Estimated by a model fitted to DFT

Pd(111) (Fm-3m) on top of MoSi2(110) (I4/mmm) by ML-predicted r²SCAN+rVV10 -> interfacial work of separation 4.2 J/m^2
NdZn(110) (Pm-3m) on top of SrTiO3(100) (Pm-3m) by ML-predicted r²SCAN+rVV10 (remark: this method failed a lab check: work of separation) -> interfacial work of separation 2 J/m^2
P-3m1 CaMg2As2(10-11) on I4/mmm Ca4As2O(101) by ML-predicted r²SCAN+rVV10 -> interfacial work of separation 1.4 J/m^2
TiSe(10-10) (P63/mmc) on top of MoSi2(001) (I4/mmm) by ML-predicted r²SCAN+rVV10 -> interfacial work of separation 1.4 J/m^2
Ti3Al(0001) (P63/mmc) on top of Ta2O5(100) (C2/c) by ML-predicted r²SCAN+rVV10 (remark: this method failed a lab check: work of separation) -> interfacial work of separation 2.9 J/m^2
I4/mmm In(001) on I4/mcm Zr2Ni(211) by ML-predicted r²SCAN+rVV10 -> interfacial work of separation 2.9 J/m^2
ZrSi2(021) (Cmcm) on top of BiF3(101) (Pnma) by ML-predicted r²SCAN+rVV10 (remark: this method failed a lab check: work of separation) -> interfacial work of separation 0.7 J/m^2
YNi2(100) (Fd-3m) on top of BiOCl(001) (P4/nmm) by ML-predicted r²SCAN+rVV10 (remark: this method failed a lab check: work of separation) -> interfacial work of separation 0.8 J/m^2
Hf5Si3(0001) (P63/mcm) on top of Mg2Ge(111) (Fm-3m) by ML-predicted r²SCAN+rVV10 (remark: this method failed a lab check: work of separation) -> interfacial work of separation 2.6 J/m^2
Au(111) (Fm-3m) on top of RhTe(10-11) (P63/mmc) by ML-predicted r²SCAN+rVV10 -> interfacial work of separation 1.9 J/m^2
Au(111) (Fm-3m) on top of HfZrO4(001) (P21) [ferroelectric hafnia (100)] by ML-predicted r²SCAN+rVV10 (remark: this method failed a lab check: work of separation) -> interfacial work of separation 0.8 J/m^2
ScS(100) (Fm-3m) on top of NbN(100) (Fm-3m) by ML-predicted r²SCAN+rVV10 -> interfacial work of separation 1 J/m^2